Estimated by a model fitted to DFT

Compound  Symmetry  System  Method  Binding energy of the complex for neutral defects (isolated defects minus complex) [eV]
quartz (silica)  P3$_2$21  ($\mathrm{K_{i}}$ + $\mathrm{Li_{i}}$) complex  estimated HSE06 hybrid DFT  3.83